# Approximate values from a learned model for known or invented materials

Calculations on the BaTiO3(11-20) (R3m)/InF3(11-20) (R-3c) interface with ML-r2SCAN+rVV10 with HSE06 band edges yield a valence offset (film less substrate) of 3.4 eV.
Calculations on Li4GaSbSe6 (No. 162) with ML-r2SCAN+rVV10 yield a formation energy of -0.9 eV/atom.
Calculations on GdClF2 (No. 166) with ML-r²SCAN yield a shear modulus of 21 GPa.
Calculations on amorphous In32Zn27Ta23Hf18 oxide with ML-r2SCAN+rVV10 (remark: a learned potential made the glass) yield a formation energy of -2.5 eV/atom.
With ML-r²SCAN, we obtain for Se0.53In0.25Sb0.22 glass (remark: a learned potential made the glass) a static dielectric constant of 29.
With ML-r²SCAN, we obtain for Zr9Ta6Fe2N7 (No. 128) a bulk modulus of 219 GPa.
With ML-DD-RSH-CAM, we obtain for a S vacancy defect in Hg2CdS3 (No. 5) (remark: further charges may be stable) a transition level above valence band (+1/0) of 1.3 eV.
Calculations on KTa0.75Nb0.25O3/Sr0.5Pb0.5SnO3 on GdScO3(001) with an ML model of a dielectric-dependent hybrid + spin-orbit coupling (remark: this method failed a lab check) yield a hole barrier from the first layer into the second of -0.6 eV.
With ML-r2SCAN, with HSE06's ε∞, we obtain for TeMoAs2O8 (No. 33) a static dielectric constant of 13.
Calculations on Ge2NbW5Zn (No. 12) with ML-r²SCAN yield a formation energy of 0.0 eV/atom.
With ML-r2SCAN with HSE06's shift, we obtain for S0.36Sb0.35Se0.2Ge0.09 glass (remark: a learned potential made the glass; this method failed a lab check) an estimated Tauc gap of 1.5 eV.
With ML-r²SCAN, we obtain for the (010) surface plane of LiCoSnO4 (No. 59) a surface energy of 1.2 J/m2.